Machine-learning estimates, not calculations

tetragonal TiAl(101)/W(100) (Pm-3n) interface by ML-predicted r2SCAN+rVV10 -> work of separation 4.8 J/m²
P4/nmm LaOCl(001) on C2/m SrBi2O4(100) by ML-predicted r2SCAN+rVV10 -> work of separation 0.23 J/m²
tetragonal NbIr(100)/tetragonal MgGeP2(100) interface by ML-predicted r2SCAN+rVV10 (remark: this method failed a lab check: work of separation) -> work of separation 3.39 J/m²
rhombohedral Ni3Se2(11-20)/cubic SrHg(100) interface by ML-predicted r2SCAN+rVV10 -> work of separation 2.27 J/m²
cubic NbIr3(100)/tetragonal Ta2Si(101) interface by ML-predicted r2SCAN+rVV10 -> work of separation 5.42 J/m²
cubic Mo3Si(111)/cubic Pt(111) interface by ML-predicted r2SCAN+rVV10 -> work of separation 4.93 J/m²
rhombohedral Pd20Te7(11-20)/orthorhombic LaRh(010) interface by ML-predicted r2SCAN+rVV10 -> work of separation 2.32 J/m²
Ca(111) deposited on SnO2(101) (rutile structure) by ML-predicted r2SCAN+rVV10 (remark: this method failed a lab check: a work of adhesion's change between two substrates) -> work of separation 4.07 J/m²
Fm-3m KH(100) on P4/nmm SnO(001) by ML-predicted r2SCAN+rVV10 -> work of separation 0.19 J/m²
Ta(110) deposited on TiSi2(001) (C49 structure) by ML-predicted r2SCAN+rVV10 (remark: this method has passed no lab check, and failed one on pairs that react) -> work of separation 4.55 J/m²
hexagonal Ti(0001)/hexagonal Ti2AlC(0001) interface by ML-predicted r2SCAN+rVV10 -> work of separation 4.34 J/m²
rhombohedral GaF3(01-12)/monoclinic ScTaO4(010) interface by ML-predicted r2SCAN+rVV10 -> work of separation 0.98 J/m²
cubic Cu(110)/rhombohedral Sr2NBr(10-14) interface by ML-predicted r2SCAN+rVV10 (remark: this method failed a lab check: work of separation) -> work of separation 1.19 J/m²
Pm-3m Ti3AlN(110) on P4/mmm Ba2Nb5O9(001) by ML-predicted r2SCAN+rVV10 -> work of separation 3.16 J/m²
cubic ZrIr3(100)/cubic ZnSe(110) interface by ML-predicted r2SCAN+rVV10 (remark: this method failed a lab check: work of separation) -> work of separation 2.13 J/m²
P63/mmc Tc(0001) on R-3m RbErS2(10-14) by ML-predicted r2SCAN+rVV10 (remark: this method failed a lab check: work of separation) -> work of separation 1.34 J/m²
Sc(0001) deposited on B-terminated MgB2(0001) (aluminium diboride structure) by ML-predicted r2SCAN+rVV10 (remark: this method has passed no lab check, and failed one on pairs that react) -> work of separation 5.94 J/m²
tetragonal AgInTe2(110)/tetragonal InGaSb2(100) [zincblende (110)] interface by ML-predicted r2SCAN+rVV10 -> work of separation 0.98 J/m²
cubic BN(110)/tetragonal CuGaTe2(110) interface by ML-predicted r2SCAN+rVV10 -> work of separation 0.28 J/m²
hexagonal LaZn5(10-10)/rhombohedral PtCoO2(01-12) interface by ML-predicted r2SCAN+rVV10 -> work of separation 2.77 J/m²
rhombohedral PdCoO2(01-12)/orthorhombic W2C(010) interface by ML-predicted r2SCAN+rVV10 -> work of separation 3.38 J/m²
cubic Ca3SnO(100)/tetragonal ZnSb2O6(100) interface by ML-predicted r2SCAN+rVV10 -> work of separation 2.05 J/m²
tetragonal TaO2(100)/cubic MgS(100) interface by ML-predicted r2SCAN+rVV10 (remark: this method failed a lab check: work of separation) -> work of separation 0.47 J/m²
cubic LaPb3(110)/cubic Co2MnSi(110) interface by ML-predicted r2SCAN+rVV10 -> work of separation 2.11 J/m²
cubic ErMg(110)/rhombohedral RbTbSe2(10-14) interface by ML-predicted r2SCAN+rVV10 (remark: this method failed a lab check: work of separation) -> work of separation 1.11 J/m²
Rh(001) deposited on YAlO3(001) (orthorhombic perovskite structure) by ML-predicted r2SCAN+rVV10 (remark: this method failed a lab check: a work of adhesion's change between two substrates) -> work of separation 1.81 J/m²
cubic BaS(100)/tetragonal GeO2(100) interface by ML-predicted r2SCAN+rVV10 -> work of separation 0.65 J/m²
cubic ThTe(110)/hexagonal Tm(0001) interface by ML-predicted r2SCAN+rVV10 -> work of separation 2.03 J/m²
hexagonal Nb2GaC(0001)/trigonal Ge2Sb2Te5(0001) interface by ML-predicted r2SCAN+rVV10 (remark: this method failed a lab check: work of separation) -> work of separation 2.5 J/m²
hexagonal Pd2Si(11-21)/hexagonal Tb(10-10) interface by ML-predicted r2SCAN+rVV10 -> work of separation 3.25 J/m²
orthorhombic LaYO3(100)/orthorhombic ScAlN2(010) [wurtzite (10-10)] interface by ML-predicted r2SCAN+rVV10 -> work of separation 1.79 J/m²
Pm-3m Pd3Sn(100) on P4/nmm ZrS(001) by ML-predicted r2SCAN+rVV10 -> work of separation 1.92 J/m²